Machine-learning estimates, not calculations

Task: estimate the estimated r2SCAN+rVV10 result for hexagonal Ti3Se4 (10-10) on a hexagonal BaAg5 (10-10) substrate.
Answer: work of separation (WoS) 1.1 J/m2

Q: What does estimated r2SCAN+rVV10 give for tetragonal ZrSiS (001) on a fcc Pd (100) substrate?
A: The work of separation (WoS) is 2.1 J/m2.

Task: estimate the estimated r2SCAN+rVV10 result for α-Ta (110) on an orthorhombic Ca3SiO (110) substrate (remark: this method failed a lab check: work of separation).
Answer: work of separation (WoS) 1.7 J/m2

Q: What does estimated r2SCAN+rVV10 give for Pt(001) on MoN(0001) (δ-MoN structure) (remark: this method has passed no lab check, and failed one on pairs that react)?
A: The interfacial cleavage energy is 3.2 J/m2.

Q: What does estimated r2SCAN+rVV10 give for P6/mmm TiB2(0001) on I41/a CaZnF4(101) (remark: this method failed a lab check: work of separation)?
A: The work of separation (WoS) is 3 J/m2.

Task: estimate the estimated r2SCAN+rVV10 result for Fd-3m LuRh2(111) on Fm-3m HfN(100).
Answer: work of separation (WoS) 3.5 J/m2

Task: estimate the estimated r2SCAN+rVV10 result for bcc Cr (110) on a cubic TiRu (100) substrate.
Answer: work of separation (WoS) 4.7 J/m2

Task: estimate the estimated r2SCAN+rVV10 result for β-Ta2N (10-10) on a hexagonal Pt2B (0001) substrate.
Answer: work of separation (WoS) 4.2 J/m2